{"compound": "(0001)-oriented Y₂Te₃ surface", "space_group": "R-3c, no. 167", "method": "ML-r2SCAN", "E_vac − E_VBM [eV]": 6.4}
{"compound": "SrGaAsTe", "space_group": "Cmc21", "system": "(100) surface", "method": "ML-r2SCAN+rVV10", "E_vac − E_VBM [eV]": 4.6}
{"compound": "(311)-oriented Ag₂BeTiO₄ surface", "space_group": "F222, no. 22", "method": "ML-r2SCAN", "E_vac − E_VBM [eV]": 5.8}
{"compound": "(111)-oriented Ba₄As₂S surface", "space_group": "Pbam, no. 55", "method": "ML-r2SCAN+rVV10", "E_vac − E_VBM [eV]": 2.3}
{"compound": "(01-18)-oriented ordered Mg₀.₈Zn₀.₂S surface", "space_group": "R3m, no. 160", "method": "ML-r2SCAN+rVV10", "E_vac − E_VBM [eV]": 6.4}
{"compound": "LiSi5V2S8", "space_group": "P-42m", "system": "(001) surface", "method": "ML-r2SCAN", "E_vac − E_VBM [eV]": 4.1}
{"compound": "(100)-oriented C₁₂H₁₉O₄P surface", "space_group": "P2₁, no. 4", "method": "ML-r2SCAN+rVV10", "E_vac − E_VBM [eV]": 5.3}
{"compound": "HgZnTe2", "space_group": "Pbam", "system": "(100) surface", "method": "ML-r2SCAN", "E_vac − E_VBM [eV]": 5.3}
{"compound": "(001)-oriented InGeO surface", "space_group": "Cmme, no. 67", "method": "ML-r2SCAN+U", "E_vac − E_VBM [eV]": 4.7}
{"compound": "(010)-oriented LiSbTe₃O₁₂ surface", "space_group": "P2, no. 3", "method": "ML-r2SCAN", "E_vac − E_VBM [eV]": 8.4}
{"compound": "(101)-oriented KAl₂GeSb surface", "space_group": "P2/m, no. 10", "method": "ML-r2SCAN+rVV10", "E_vac − E_VBM [eV]": 3.5}
{"compound": "(211)-oriented Sm₄Hf₆O₁₉ surface", "space_group": "I23, no. 197", "method": "ML-r2SCAN+rVV10", "remark": "4f levels left out", "E_vac − E_VBM [eV]": 5.8}
{"compound": "(010)-oriented CaAl₂ThO₆ surface", "space_group": "Pmn2₁, no. 31", "method": "ML-r2SCAN", "E_vac − E_VBM [eV]": 6.3}
{"compound": "AgBiSF2", "space_group": "Cmcm", "system": "(130) surface", "method": "ML-r2SCAN", "E_vac − E_VBM [eV]": 5.6}
{"compound": "(10-10)-oriented AcBN₃H₃ surface", "space_group": "P6₃/m, no. 176", "method": "ML-r2SCAN", "E_vac − E_VBM [eV]": 4.2}
{"compound": "(110)-oriented Na₂SnTe₃ surface", "space_group": "P-1, no. 2", "method": "ML-r2SCAN", "E_vac − E_VBM [eV]": 5.2}
{"compound": "(10-1)-oriented Zn₃Fe₂S₅ surface", "space_group": "P2₁, no. 4", "method": "ML-r2SCAN", "E_vac − E_VBM [eV]": 5.2}
{"compound": "(100)-oriented InCS surface", "space_group": "P2₁/m, no. 11", "method": "ML-r2SCAN+rVV10", "E_vac − E_VBM [eV]": 5.5}
{"compound": "(1-12)-oriented Si₂RuW₇Se₆S₁₀ surface", "space_group": "P-1, no. 2", "method": "ML-r2SCAN", "E_vac − E_VBM [eV]": 5.1}
{"compound": "(001)-oriented CaCrSb surface", "space_group": "P4/nmm, no. 129", "method": "ML-r2SCAN+rVV10", "E_vac − E_VBM [eV]": 2.4}
{"compound": "(110)-oriented ZnSiSb₂ surface", "space_group": "I-42d, no. 122", "method": "ML-r2SCAN+rVV10", "E_vac − E_VBM [eV]": 4.9}
{"compound": "(0001)-oriented MgS surface", "space_group": "P6₃/mmc, no. 194", "method": "ML-r2SCAN", "E_vac − E_VBM [eV]": 6.1}
{"compound": "(012)-oriented GdTa₃O₉ surface", "space_group": "P2₁/m, no. 11", "method": "ML-r2SCAN", "E_vac − E_VBM [eV]": 7.0}
{"compound": "(01-12)-oriented PbMgF₆ surface", "space_group": "R-3, no. 148", "method": "ML-r2SCAN+rVV10", "E_vac − E_VBM [eV]": 10.3}
{"compound": "(10-1)-oriented Rb₃Ca₂NbO₆ surface", "space_group": "C2/m, no. 12", "method": "ML-r2SCAN", "E_vac − E_VBM [eV]": 3.5}
{"compound": "Y₆O₈(O₂)", "space_group": "C2/m, no. 12", "system": "(10-1) face", "method": "ML-r2SCAN", "E_vac − E_VBM [eV]": 5.7}
{"compound": "(010)-oriented LiCd₂Br₅ surface", "space_group": "Imm2, no. 44", "method": "ML-r2SCAN+rVV10", "E_vac − E_VBM [eV]": 7.3}
{"compound": "(100)-oriented BaMgO₂ surface", "space_group": "Pna2₁, no. 33", "method": "ML-r2SCAN", "E_vac − E_VBM [eV]": 3.5}
{"compound": "GdSiO3", "space_group": "P-31m", "system": "(0001) surface", "method": "ML-r2SCAN+rVV10", "E_vac − E_VBM [eV]": 4.7}
{"compound": "(210)-oriented CuBrO₃ surface", "space_group": "Pa-3, no. 205", "method": "ML-r2SCAN+U+rVV10", "E_vac − E_VBM [eV]": 6.5}
{"compound": "In2TeS4", "space_group": "Pmma", "system": "(101) surface", "method": "ML-r2SCAN", "E_vac − E_VBM [eV]": 5.6}
{"compound": "(110)-oriented NaMgIrH₆ surface", "space_group": "P4/nmm, no. 129", "method": "ML-r2SCAN", "E_vac − E_VBM [eV]": 5.9}